These notes report only estimates from a machine-learned model of what the named methods would give, not calculations or measurements. Some random noise has been added.

For a complex of the scandium interstitial and a substitutional gallium impurity in Si-I, the binding energy E_b for neutral defects (positive = bound) at the ML-HSE level of theory is 2.2 eV.
For a system consisting of an overlayer of Sn(100) on 4H-type SiC(112̄0) with 1.9e14 atoms/cm² of C at the buried interface (remark: this method failed its lab check), the ML-r²SCAN+rVV10 relaxed film-substrate work of separation is 1.9 J/m2.
With the ML-HSE functional, the binding energy (positive if they attract) (between neutral defects) for a nearest-neighbor Ca_Ga–Nb_i pair in zinc-blende GaP works out to about 2.8 eV.
Next is the W–vacancy pair (W_C–V_C) in diamond (C), where ML-HSE puts the binding energy (positive if they attract) (between neutral defects) at about 8.2 eV.
Modelling Bi on O's site next to interstitial Pd in wurtzite ZnO (P63mc) with ML-HSE, one finds that the pairing energy for neutral pair from neutral constituents (> 0 is attractive) is about 1.67 eV.
[ML-r²SCAN] The relaxed interfacial work of separation for the Au(111)/PdSi(111) interface with Cl at 1.06 monolayer coverage (remark: not checked against measurements) is 1.05 J/m2.
With the ML-HSE functional, the Eb (energy cost of separating the pair) for neutral pair from neutral constituents for Si on O's site next to interstitial Na in cubic Y2O3 (Ia-3) works out to 2.9 eV.
With exchange and correlation described by ML-r²SCAN, the relaxed film-substrate work of separation for the Al₃Sc(111)/C54-type TiSi₂(111) boundary decorated with S at an areal density of 10.4 nm^-2 (remark: not checked against measurements) is 1.1 J/m2.
The ML-HSE number for the interstitial binding energy (relative to the existing neutral cluster and a distant neutral interstitial, positive if bound) of Ge containing a single Na interstitial attached to a vacant site bordered by three P in substitutional positions is about 2.4 eV.
Our ML-HSE estimate of the interstitial trapping energy for the complex formed when interstitial Nb joins a cluster of one Sb substituted next to a vacancy in diamond cubic Si (Fd-3m) (remark: all defects neutral) is about 3.05 eV.
Question: For F at an interstitial site added to a cluster of two As substituted next to a vacancy in Ge, what is the neutral-interstitial binding energy in ML-HSE? Answer: 1.65 eV.
In ML-HSE, the pair binding energy for neutral defects (positive = bound) associated with the Mn–S complex (Mn<sub>Ge</sub>–S<sub>i</sub>) in zincblende Si<sub>0.5</sub>Ge<sub>0.5</sub> (F-43m, #216, an ordered alloy) is 1.76 eV.
[ML-r²SCAN] The segregation energy (dopant energy at the best interface site minus that inside the semiconductor) for H at an interstitial site at the interface of ScGe on Ge(111) (remark: an idealized interface) is -0.74 eV.
We consider In(101) on B-terminated TaB₂(0001) with Cl at 4.0 atoms per nm² where the two meet (remark: not checked against measurements), for which the ML-r²SCAN separation energy per unit area (after relaxation, impurity kept on the side that minimizes the energy) is about 0.67 J/m2.
Estimated association energy for neutral pair from neutral constituents (positive if bound) for a N interstitial defect paired with substitutional Ta on the Ti site (Nᵢ–Ta_Ti) in rutile TiO₂ (P4₂/mnm) (ML-HSE): 2.5 eV.
In the case of the Ta_i–H_i pair in Ge (germanium), the E_bind (neutral pair from neutral constituents, positive if bound) from ML-HSE is 2.1 eV.
Result for the Pt_i defect added to the vacancy-dopant cluster SV in α-Ge, ML-HSE level, trapping energy (energy released when the neutral cluster binds one more neutral interstitial): about 3.34 eV.
The value we adopt for the ML-r²SCAN+rVV10 relaxed separation energy per unit area of Mo(110)/La₂SiO₅(1̄01) with Ti at a coverage of 0.62 ML between film and substrate (remark: this method failed a lab check: a work of adhesion's change between two substrates) is 2.1 J/m2.
